Estimates from a network trained on simulations:

[ML-DFT (r2SCAN)] RuIrGa2 (space group No. 225): plasma energy ħω_p = 6.68 eV
[ML-DFT (r2SCAN)] Ca2Sc2Ge2O (space group No. 139): plasma energy ħω_p = 1.13 eV
[ML-DFT (r2SCAN)] Hf3Ti4Zn3NiPt5 (space group P-62m): plasma energy ħω_p = 2.31 eV
[ML-DFT (r2SCAN)] Y2Pd2Sn (space group No. 65): plasma energy ħω_p = 4.41 eV
[ML-DFT (r2SCAN)] Y3MoB7 (space group No. 63): plasma energy ħω_p = 1.43 eV
[ML-DFT (r2SCAN)] VRu2Pd (space group P4/mmm): plasma energy ħω_p = 5.93 eV
[ML-DFT (r2SCAN)] MgAs2Zn4 (space group No. 71): plasma energy ħω_p = 2.60 eV
[ML-DFT (r2SCAN)] LaZrIn2 (space group No. 47): plasma energy ħω_p (r2SCAN) = 3.53 eV
[ML-DFT (r2SCAN)] Zr10Ti8AlN8 (space group No. 164): plasma energy ħω_p = 2.45 eV
[ML-DFT (r2SCAN)] YAl4Cu3 (space group P6/mmm): plasma energy ħω_p = 4.72 eV
[ML-DFT (r2SCAN)] YPd2InGa2 (space group No. 164): plasma energy ħω_p = 5.84 eV
[ML-r2SCAN, from the Fermi surface] YCu4Ga3 (space group No. 119): mean plasma energy ħω_p = 5.51 eV
[ML-DFT (r2SCAN)] Mn3Nb4V4SnC4 (space group Pm-3m): plasma energy ħω_p = 2.18 eV
[ML-DFT (r2SCAN)] Sc5Nb2Cu2Sn2Pd8 (space group No. 123): plasma energy ħω_p = 3.73 eV
[ML-DFT (r2SCAN)] Ta7TiMo16C16 (space group No. 185): plasma energy ħω_p = 2.66 eV
[ML-DFT (r2SCAN)] LaCoTa2N4 (space group No. 63): plasma energy ħω_p = 1.54 eV
[ML-DFT (r2SCAN)] ZrTi2Al3 (space group No. 65): plasma energy ħω_p = 4.02 eV
[ML-DFT (r2SCAN)] YCuAu4Ga2 (space group No. 166): plasma energy ħω_p = 5.89 eV
[ML-r2SCAN+rVV10] K4NaTh3Se8 (space group No. 166): plasma energy ħω_p = 1.62 eV
[ML-DFT (r2SCAN)] HfScB4 (space group No. 55): plasma energy ħω_p = 4.19 eV
[ML-r2SCAN+rVV10] Ta3BiTeMo3 (space group Cc): plasma energy ħω_p = 2.40 eV
[ML-DFT (r2SCAN)] IrTb2Ag (space group P4mm): plasma energy ħω_p = 4.14 eV
[ML-r2SCAN, from the Fermi surface] Ga3Ge2Sn (space group No. 47): mean plasma energy ħω_p = 7.29 eV
[ML-DFT (r2SCAN)] YHfAu4 (space group No. 123): plasma energy ħω_p = 3.66 eV